Machine-learning estimates, not calculations

Within ML-estimated HSE06, iron substituting for zirconium paired with a missing zirconium atom in monoclinic ZrO2 is found to have an association energy for Fe_Zr(-1) + v_Zr(-4) → Fe_Zr–v_Zr(-5) of -0.47 eV.

Within estimated HSE06, barium in place of one aluminum atom next to a carbon atom occupying an aluminum site in α-Al2O3 is found to have a binding energy of the complex formed via Ba_Al(+1) + C_Al(+1) → Ba_Al–C_Al(+2) of 1.5 eV.

Within surrogate HSE06, substitutional Sc on the In sublattice beside an Al_Ga substitution in InGaZnO4 (P2/m) (an ordered alloy) is found to have a complex binding energy with E_F at the valence band's top of 0.01 eV.

Within ML-HSE06, Al substituting for Ga paired with Cl at a N site in wurtzite GaN (P63mc) is found to have a binding energy with pair and constituents neutral of 0.15 eV.

The Li_Hf substitutional defect paired with F on the O sublattice at nearest-neighbour distance in monoclinic HfO2 was studied in ML-HSE06, where its equilibrium binding energy at the host's own trapped hole's level equals 0.2 eV.

Within ML-HSE06, a complex of gold replacing a silicon atom and a K_Si substitution in diamond cubic Si is found to have a complex binding energy for total charge +1 of 2.15 eV.

Sc in place of one Zr atom beside a Be atom occupying a Zr site in Hf0.5Zr0.5O2 in hafnia's polar orthorhombic form, with Hf and Zr in alternate (001) planes was studied in ML-estimated HSE06, where its binding energy with the Fermi level at the host's own trapped hole's level equals 0.87 eV.

The Ga_Ge-O_Ge pair in diamond-cubic Ge (Fd-3m) was studied in ML-predicted HSE06, where its reaction energy gain for Ga_Ge(-1) + O_Ge(+1) → Ga_Ge–O_Ge(0) equals 0.97 eV.